Machine-learning estimates for possibly hypothetical materials (not simulated directly):

P63/mmc WS2(0001) on Fm-3m Li2O(111) | ML-r2SCAN+rVV10 (remark: this method failed a lab check) | work of separation: 0.34 J/m²
Pnma YCuS2(100) on P4/nmm BiOF(001) | ML-r2SCAN+rVV10 (remark: this method failed a lab check) | work of separation: 0.70 J/m²
Fm-3m ZrC(100) on Cmcm YSi(111), fit 2 | ML-r2SCAN+rVV10 (remark: this method failed a lab check) | work of separation: 1.92 J/m²
hexagonal Zr(0001) deposited on cubic IrAs3(110) | ML-r2SCAN+rVV10 (remark: this method failed a lab check) | work of separation: 3.57 J/m²
SiO2(100) (P4_12_12) deposited on cubic InAs(110) | ML-r2SCAN+rVV10 (remark: this method failed a lab check) | work of separation: 1.56 J/m²
P4/mbm Ta3B2(111) on R-3c Fe2O3(0001) | ML-r2SCAN+rVV10 (remark: this method failed a lab check) | work of separation: 3.54 J/m²
cubic PrMg(100) deposited on hexagonal NbSi2(0001), lattice match 4 | ML-r2SCAN+rVV10 (remark: this method failed a lab check) | work of separation: 2.67 J/m²
rhombohedral GaF3(10-14) deposited on tetragonal InBi(001) | ML-r2SCAN+rVV10 (remark: this method failed a lab check) | work of separation: 0.43 J/m²